Estimates for ideal, clean interfaces

1. Im3̄m Cr(110) grown on F4̄3m InP(110): ML-r²SCAN+rVV10 (remark: this method failed a lab check: work of separation) ideal work of separation (W_sep) 2.47 J m-2
2. TaN(112̄0) (ε-TaN type) covered by Ir(111): ML-r²SCAN+rVV10 (remark: this method has passed no lab check, and failed one on pairs that react) separation work 2.5 J m-2
3. Pm3̄m RuAl(110) grown on Ia3̄ Lu₂O₃(110): ML-r²SCAN+rVV10 (remark: this method failed a lab check: work of separation) ideal work of separation (W_sep) 1.44 J m-2
4. P6/mmm BaAg₅(101̄0) grown on I4₁md NbAs(101): ML-r²SCAN+rVV10 ideal work of separation (W_sep) 2 J m-2
5. rock salt-type LiCl(001) covered by Ga(010): ML-r²SCAN+rVV10 (remark: this method failed a lab check: a work of adhesion's change between two substrates) separation work 0.26 J m-2
6. P6₃mc MoN(101̄1) grown on Fd3̄m NdPt₂(110): ML-r²SCAN+rVV10 ideal work of separation (W_sep) 3.23 J m-2
7. C2/c BiVO₄(010) grown on I4/mmm Ba₂HfS₄(001): ML-r²SCAN+rVV10 ideal work of separation (W_sep) 0.92 J m-2
8. P4/mmm CuAu(101) on P-6m2 MoP(10-11): ML-r²SCAN+rVV10 ideal work of separation (W_sep) 2.84 J m-2
9. rock salt-type CaO(001) covered by Al(111): ML-r²SCAN+rVV10 (remark: this method failed a lab check: a work of adhesion's change between two substrates) separation work 0.94 J m-2
10. P6/mmm YSi₂(112̄0) grown on P6₃/mcm Hf₅Si₃(0001): ML-r²SCAN+rVV10 ideal work of separation (W_sep) 2.95 J m-2
11. P2₁2₁2 Pd₇Se₄(110) grown on P6/mmm TiB₂(0001): ML-r²SCAN+rVV10 ideal work of separation (W_sep) 4.69 J m-2
12. P4/mmm CoPt(100) grown on P3̄m1 CaCd₂Sb₂(011̄1): ML-r²SCAN+rVV10 (remark: this method failed a lab check: work of separation) ideal work of separation (W_sep) 2.45 J m-2
13. CuAu(101) on C-ended Ti3AlC(001) (antiperovskite structure): ML-r²SCAN+rVV10 (remark: this method has passed no lab check, and failed one on pairs that react) separation work 2.61 J m-2
14. P-3m1 MgO2H2(0001) on P63/mmc InSe(0001): ML-r²SCAN+rVV10 ideal work of separation (W_sep) 0.21 J m-2
15. P3121 GeO2(10-10) on Pmc21 AlGaN2(100) [wurtzite (11-20)]: ML-r²SCAN+rVV10 ideal work of separation (W_sep) 3.43 J m-2
16. P6/mmm ThIr₅(0001) grown on Pm3̄m Ti₃InN(111): ML-r²SCAN+rVV10 ideal work of separation (W_sep) 6.11 J m-2
17. Fm3̄m Xe(111) grown on Pbam Ca₂SnO₄(010): ML-r²SCAN+rVV10 ideal work of separation (W_sep) 0.24 J m-2
18. Pm3̄m PrCd(100) grown on Cmcm VB(111): ML-r²SCAN+rVV10 ideal work of separation (W_sep) 2.93 J m-2
19. Fm3̄m Na₂Se(110) grown on Pnna BiNbO₄(110): ML-r²SCAN+rVV10 ideal work of separation (W_sep) 0.99 J m-2
20. Fm3̄m Cu(110) grown on Im3̄m Na(100): ML-r²SCAN+rVV10 ideal work of separation (W_sep) 1.26 J m-2
21. Cmcm BaCu₄S₃(011) grown on I4/mmm Th₂N₂Te(103): ML-r²SCAN+rVV10 ideal work of separation (W_sep) 1.18 J m-2
22. Cmcm BaPd(010) grown on P6₃/mmc AuSn(0001): ML-r²SCAN+rVV10 ideal work of separation (W_sep) 2.08 J m-2
23. I4/m Ti₅Te₄(110) grown on Pmmn Ag₃Sn(021): ML-r²SCAN+rVV10 ideal work of separation (W_sep) 0.77 J m-2
24. Pm-3m LaPb3(111) on Fm-3m LiCl(100): ML-r²SCAN+rVV10 (remark: this method failed a lab check: work of separation) ideal work of separation (W_sep) 0.36 J m-2